crystal	symmetry	system	functional	remark	result
Ho3Lu3BrClO8	P-1	-	ML-HSE06	4f levels left out	estimated band-gap energy 5.16 eV
LaPd4Al	Cmmm	-	ML-r2SCAN	-	free-carrier plasma frequency 4.43 eV
MoYN3	Pmc2_1	at 300 K	ML-r2SCAN	-	isotope-pure lattice thermal conductivity (LTC) 6.9 W/(m K)
Pt3Al7	Im-3m	-	ML-PBEsol	-	estimated band-gap energy 0.00 eV
NbS contact to InP (100)	-	-	ML-r²SCAN with HSE06 band edges	this method failed a lab check	Ec − EF at the interface 0.31 eV
crystalline MoTiN2 on amorphous HfO2	-	-	ML-r2SCAN	a learned potential made the glass	unrelaxed work of adhesion 1.99 J/m^2
Y2O3	Ia-3	aluminum on the yttrium site (Al_{Y})	ML-r2SCAN	further charges may be stable	(0/1-) level relative to the valence band maximum 5.23 eV
HfSi26C27	F-43m	-	ML-r2SCAN	-	enthalpy of formation -0.27 eV/atom